Estimates from a network trained on simulations for real and hypothetical materials (not simulated directly):

We ran ML-r2SCAN on a neutral Ca vacancy in CaLuSi2 [P21/m] (Ca-rich) and found that its formation energy is 2.53 eV. When Va_W⁰ in C3 N3 V4 W4 [P1, no. 1] (W-rich) is calculated with ML-r2SCAN, the formation energy is 2.15 eV. We ran ML-r2SCAN on v_Ni⁰ in Ge1 Ni1 Si1 [P4/nmm, no. 129] (Ni-rich) and found that its formation energy is 1.63 eV. We ran ML-r2SCAN on v_Bi⁰ in As1 Bi3 [R3m, no. 160] (Bi-rich) and found that its formation energy is 0.99 eV. When v_Ti⁰ in Hf1 Si7 Ti4 [P-1, no. 2] (Ti-rich) is calculated with ML-r2SCAN, the formation energy is 3.03 eV. We ran ML-r2SCAN+rVV10 on v_Cs⁰ in Cs1 Nd1 Te4 [P4/nbm, no. 125] (Cs-rich) and found that its formation energy is 2.67 eV. We ran ML-r2SCAN on a neutral Sc vacancy in Sr5ScIn2Ga6Rh8 [P3m1] (Sc-rich) and found that its formation energy is 2.88 eV. When a neutral K vacancy in K2PtCl6 [Fm-3m] (K-rich) is calculated with ML-r2SCAN, the formation energy is 5.98 eV. We ran ML-r2SCAN on a neutral Tc vacancy in Tc2Sb [Pmmn] (Tc-rich) and found that its formation energy is 0.24 eV. We ran ML-PBEsol on v_Ge⁰ in Ge2 Ni2 Sr1 [P4/nmm, no. 129] (Ge-rich) and found that its formation energy is 1.72 eV. When a neutral S vacancy in Au3BiS4 [C2/m] (S-rich) is calculated with ML-r2SCAN+rVV10, the formation energy is 1.16 eV. When a neutral Cu vacancy in BaCu2Se2 [I4/mmm] (Cu-rich) is calculated with ML-r2SCAN, the formation energy is -0.43 eV. We ran ML-r2SCAN on v_N⁰ in Mn1 Mo1 N2 [P-6m2, no. 187] (N-rich) and found that its formation energy is 1.19 eV. We ran ML-r2SCAN on v_Mg⁰ in Au2 Ge1 Mg3 [P-3m1, no. 164] (Mg-rich) and found that its formation energy is 0.76 eV. When v_Pd⁰ in Pd4 Sc1 [Imma, no. 74] (Pd-rich) is calculated with ML-r2SCAN, the formation energy is 1.24 eV. When v_Mo⁰ in Ge2 Mo3 [Pnma, no. 62] (Mo-rich) is calculated with ML-r2SCAN, the formation energy is 0.47 eV. When v_Ag⁰ in Ag2 Ba1 S3 Si1 Te1 [Cm, no. 8] (Ag-rich) is calculated with ML-r2SCAN+rVV10, the formation energy is 0.10 eV. When v_Se⁰ in Ba1 Ge1 Li2 Se2 Te2 [C2, no. 5] (Se-rich) is calculated with ML-r2SCAN+rVV10, the formation energy is 2.00 eV. When v_Ti⁰ in Al1 Nb4 Ti4 [Fmmm, no. 69] (Ti-rich) is calculated with ML-r2SCAN, the formation energy is 2.19 eV. We ran ML-r2SCAN on v_C⁰ in C3 Dy1 Mn2 [Immm, no. 71] (C-rich) and found that its formation energy is 0.74 eV. When a neutral O vacancy in Cs8Os8O27 [P1] (O-rich) is calculated with ML-r2SCAN, the formation energy is 0.80 eV. We ran ML-r2SCAN on a neutral C vacancy in Cr3C [Pnma] (C-rich) and found that its formation energy is 1.80 eV. We ran ML-r2SCAN on v_Sr⁰ in Rh2 Si1 Sr2 [C2/c, no. 15] (Sr-rich) and found that its formation energy is 2.11 eV. When v_P⁰ in Cd1 H8 O12 P8 S2 [P4/nmm, no. 129] (P-rich) is calculated with ML-r2SCAN+rVV10, the formation energy is 2.32 eV. We ran ML-r2SCAN on a neutral Se vacancy in ScSe2 [Pnnm] (Se-rich) and found that its formation energy is 0.63 eV. We ran ML-r2SCAN on v_Pd⁰ in Ga1 La2 Pd2 [Fdd2, no. 43] (Pd-rich) and found that its formation energy is 1.81 eV. When v_N⁰ in In1 N1 Sc4 [P2/m, no. 10] (N-rich) is calculated with ML-r2SCAN, the formation energy is 4.81 eV. When a neutral Y vacancy in YZnIn [P63/mmc] (Y-rich) is calculated with ML-r2SCAN, the formation energy is 2.80 eV. We ran ML-r2SCAN on v_La⁰ in B4 La1 Ta1 [Cm, no. 8] (La-rich) and found that its formation energy is 3.52 eV. When v_Zn⁰ in ordered ZnTe0.5Se0.5 [Im-3m, no. 229] (Zn-rich) is calculated with ML-r2SCAN, the formation energy is 1.01 eV. We ran ML-r2SCAN on a neutral Co vacancy in Mn4Co4Rh4SnP3 [Cmmm] (Co-rich) and found that its formation energy is 0.43 eV. When a neutral N vacancy in Sc3Hf2N4 [R-3m] (N-rich) is calculated with ML-r2SCAN, the formation energy is 4.44 eV.